Rough figures, taken from calculations and perturbed at random.

Approximate r²SCAN predicts the E(P site, bulk InP) − E(main interface site) for O in place of As or P at the interface of In0.5Al0.5As on InP(001) (1.43×10¹⁴ per cm²) to be 0.31 eV.
If you need the relative energy of an interstitial in bulk silicon (main interface site as zero) for F_i at the Si0.5Ge0.5/Si(001) heterointerface (sheet concentration of 1.69×10¹⁴ atoms/cm²) (remark: the alloy is an ordered stand-in), approximate r²SCAN gives about 0.1 eV.
Within approximate r²SCAN, the energy of the impurity replacing In in the third atomic layer of InP with respect to the main interface site for substitutional Zn on the Al or In site at the In0.5Al0.5As/InP(001) heterointerface (sheet concentration of 1.43×10¹⁴ atoms/cm²) comes to 0.0 eV.
The approximate r²SCAN data give the solute energy relative to the main interface site (substituted for Ge, second atomic layer on the Si0.5Ge0.5 side) for substitutional P on Ge or Si sites at the Si0.5Ge0.5/Ge(001) interface (sheet concentration of 1.55×10¹⁴ atoms/cm²) (remark: the alloy is an ordered stand-in) as -0.02 eV.
Using approximate HSE, we find that the relative energy of an interstitial in bulk silicon (main interface site as zero) for Li_i at the Si0.75Ge0.25/Si(001) heterointerface (sheet concentration of 1.69×10¹⁴ atoms/cm²) (remark: the alloy is an ordered stand-in) is about 0.09 eV.
Property: solute energy relative to the main interface site (substituted for Ga, second atomic layer on the GaAs side); system: substitutional Sn on the Ga or In site at the In0.5Ga0.5P/GaAs(001) heterointerface (sheet concentration of 1.56×10¹⁴ atoms/cm²); approximate HSE value: about -0.01 eV.
We report the approximate r²SCAN E(As site, bulk In0.5Ga0.5As) − E(main interface site) for Se_As at the In0.5Al0.5As/In0.5Ga0.5As(001) interface (sheet concentration of 1.44×10¹⁴ atoms/cm²) as -0.07 eV.
When substitutional Be on the Si site at the GaP/Si(001) interface (sheet concentration of 1.69×10¹⁴ atoms/cm²) is treated with approximate r²SCAN, the energy change on moving the impurity from the main interface site to a substitutional site in the first silicon atomic layer is 0.0 eV.
The approximate r²SCAN value of the energy at the substitutional site in the third Si atomic layer relative to the main interface site for substitutional In on Ge or Si sites at the Si0.75Ge0.25/Si(110) interface (sheet concentration of 1.19×10¹⁴ atoms/cm²) (remark: the alloy is an ordered stand-in) is about 0.11 eV.
